Properties predicted by machine learning for real and hypothetical materials (not calculations)

When Dy₂Ag₃Sb₃ (space group Cmcm) is calculated with ML-r2SCAN+rVV10 (remark: 4f levels left out), the estimated energy band gap is 0.00 eV.
When PdSn3 on O-terminated diamond(001) is calculated with ML-DFT-r2SCAN, the specific interface energy γi is -1.68 J/m^2.
When amorphous Ge84Au13Si3 oxide is calculated with ML-r2SCAN with HSE06's shift (remark: a learned potential made the glass; this method failed a lab check), the estimated optical band gap (Tauc) is 4.41 eV.
We ran ML-DFT-r2SCAN on the CaCu₃Ga₂Ta₂O₁₂(110) surface (space group Pn-3) and found that its E_surf is 1.57 J/m^2.
We ran ML-r2SCAN+rVV10 on Li₅Tl₃InAg₁₅Te₁₂ (space group Pm) and found that its estimated energy band gap is 0.46 eV.
When Cd(0001) on Y2O3(110) (bixbyite structure) is calculated with ML-r2SCAN+rVV10 with HSE06 band edges, the electron injection barrier is 2.28 eV.
When Ag₂PuF₆ (space group Cmc2₁) is calculated with ML-DFT-r2SCAN, the effective hole mass is 10.8 m₀.
When Na₂In₂SeS₃ (space group C2) is calculated with ML-r2SCAN+rVV10, the average lattice thermal conductivity κL at 300 K without isotope scattering (Boltzmann transport equation, r2SCAN) is 1.72 W m⁻¹ K⁻¹.
We ran ML-DFT-HSE06 on the double perovskite Sr₂CoNbO₆(111) surface (space group Fm-3m) (from the bulk band edges) and found that its ionization energy is 5.81 eV.
When 1L GaTe on a Pt₃Sn (111) electrode is calculated with ML-r2SCAN+rVV10, the work of adhesion W_adh for rigid separation is 0.92 J/m^2.
When LiAlZnSb (space group F-43m) is calculated with ML-DFT-PBEsol, the shear modulus is 11.9 GPa.
We ran ML-DFT-r2SCAN on LaBiO₄ (space group C2/c) (temperature: 300 K) and found that its isotopically pure lattice thermal conductivity is 4.3 W m⁻¹ K⁻¹.
We ran ML-r2SCAN0 on Rb₂HfO₃ (space group Cmcm) and found that its ΔEf is -2.73 eV/atom.
When CSb₃ (space group C2/m) is calculated with ML-r2SCAN+rVV10, the ħω_p is 4.70 eV.
We ran ML-DFT-r2SCAN on Co in Pt at 800 K and found that its ΔG_seg at grain boundaries is 0.05 eV.
We ran ML-DFT-r2SCAN on RbRh(SO₄)₂ (space group C2/m) and found that its estimated energy band gap is 1.86 eV.
When In-Sn-Ge-O glass (cation ratio In:Sn:Ge = 61:31:8) is calculated with ML-r2SCAN with HSE06's shift (remark: a learned potential made the glass; this method failed a lab check), the estimated optical band gap (Tauc) is 2.16 eV.
We ran ML-r2SCAN+rVV10 with HSE06 band edges on Rh (001) on YAlO₃ (001) (orthorhombic perovskite type) and found that its electron injection barrier is 3.89 eV.
When gallium-arsenic-tellurium-sulfur glass (45 at.% Ga, 7 at.% As, 9 at.% Te and 39 at.% S) is calculated with an ML model of a learned potential, the dens. is 3.98 g/cc.
We ran ML-HSE06 + SOC on a GaAlSb (12.5% Ga)/Mg₀.₁₂₅Cd₀.₂₅Zn₀.₆₂₅O heterostructure (substrate: Al₀.₁₈₇₅Ga₀.₈₁₂₅N(0001)) (remark: this method failed a lab check) and found that its conduction band offset Ec(Mg₀.₁₂₅Cd₀.₂₅Zn₀.₆₂₅O) − Ec(Ga₀.₁₂₅Al₀.₈₇₅Sb) is -0.45 eV.
We ran ML-r2SCAN+rVV10 with HSE06 band edges on 1L PbI₂ on a TaC (100) electrode (remark: this method failed a lab check) and found that its electron injection barrier is -0.49 eV.
We ran ML-DFT-r2SCAN on WP (space group I41/amd) and found that its shear modulus is 138 GPa.
We ran ML-r2SCAN+rVV10 on ErS₂ (space group P2₁/c) (remark: without LO-TO splitting) and found that its maximum zone-center phonon frequency (no LO-TO splitting) is 402 cm-1.
We ran ML-DFT-r2SCAN on HoBi(AsO₄)₂ (space group I-4m2) and found that its electron band mass is 0.68 m₀.
When MnGa₂Te₃Se (space group P1) (temperature: 300 K) is calculated with ML-r2SCAN+rVV10, the isotopically pure lattice thermal conductivity is 4.7 W m⁻¹ K⁻¹.
We ran ML-DFT-r2SCAN on the Hf₂Mo₃N₆(11-20) surface (space group P6₃/mcm) and found that its WF is 3.74 eV.
When the V₃Ge₂Al(110) surface (space group P4/mmm) is calculated with ML-DFT-r2SCAN, the WF is 4.31 eV.
When Al₂TiO₅ (aluminum titanate) (space group C2/m) is calculated with ML-HSEsol (remark: without LO-TO splitting), the maximum zone-center phonon frequency (no LO-TO splitting) is 927 cm-1.
When Ga₃Al₅As₈ (space group P-4) is calculated with ML-HSE06 with spin-orbit coupling, the estimated energy band gap is 1.90 eV.
When a ZrNi₂Ga/Si (100) Schottky junction, with interfacial Ga is calculated with ML-DFT-r2SCAN, the specific interface energy γi is 0.25 J/m^2.
We ran ML-DFT-r2SCAN on the (211) surface of NbPdPt (space group Pmmm) and found that its WF is 4.66 eV.
When Sn₂Ir₄GaAl (space group P4/mmm) is calculated with ML-DFT-r2SCAN, the ħω_p is 5.67 eV.